Surrogate-model predictions

Q: What does estimated HSE06 give for a complex of a F-on-O substitution and a Si-on-Sn substitution (F_O–Si_Sn) in tetragonal rutile SnO2?
A: The binding energy (positive if they attract) (between neutral defects) is 0.43 eV.

Q: What does ML-estimated HSE06 give for a complex of an Al-on-Si substitution and a Mn-on-Si substitution (Al_Si–Mn_Si) in zircon-type ZrSiO4?
A: The binding energy (positive if they attract) (Al_Si(-1) + Mn_Si(-1) → Al_Si–Mn_Si(-2)) is -0.2 eV.

Q: What does ML-HSE06 give for interstitial Be next to interstitial N in monoclinic HfO2 [P21/c]?
A: The binding energy (positive if they attract) (Be_i(+2) + N_i(+3) → Be_i–N_i(+5)) is -0.83 eV.

Q: What does estimated HSE06 give for a complex of a C-on-Zr substitution and the H interstitial (C_Zr–H_i) in monoclinic ordered Hf0.5Zr0.5O2 [No. 7] (an ordered alloy)?
A: The binding energy (positive if they attract) (C_Zr(-2) + H_i(-1) → C_Zr–H_i(-3)) is 1.82 eV.